Estimated by a model fitted to DFT

zinc-blende AlAs, Co interstitial carrying total charge +2 by ML-r2SCAN => hopping barrier for long-range diffusion 0.65 eV
TaC (Fm-3m), gold hopping via vacancies, rock-salt, on C's site, paired with a vacancy of C by estimated r2SCAN => activation energy for migration 4.11 eV
BAs (F-43m), Be on B moving with a neighbouring V_B, q = +2, zinc-blende by ML-predicted r2SCAN => long-range migration barrier 3.11 eV
Si (Fd-3m), Cu migration by the vacancy mechanism, diamond-cubic, on Si's site, paired with a vacancy of Si, charge +1 by ML-estimated r2SCAN => kinetic barrier to long-range diffusion 1.07 eV
C (Fd-3m), Al migration by the vacancy mechanism, diamond-cubic, on C's site, paired with a vacancy of C, charge +1 by ML-r2SCAN => long-range migration barrier 8.7 eV
W, C_W with a neighbouring V_W, bcc by ML-r2SCAN => activation energy for migration 1.92 eV
ZrO2 (P21/c), Sc on interstitial sites with charge +3, monoclinic by ML-estimated HSE06 => hopping barrier for long-range diffusion 2.11 eV
MoS2 (P63/mmc), O_i(0), bulk 2H by ML-HSE06 => migration barrier 1.57 eV
Y2O3, interstitial Co, q = 0, bixbyite by ML-r2SCAN => migration barrier 0.86 eV
3C-SiC, interstitially diffusing F in charge state +1 by ML-HSE06 => hopping barrier for long-range diffusion 2.69 eV
InGaAs2, Hf(i), q = 0, ordered zinc-blende by ML-estimated r2SCAN => migration energy 1.09 eV
YOF (R-3m), Ti atom at an interstitial site [+1], rhombohedral by ML-estimated r2SCAN => migration energy 1.99 eV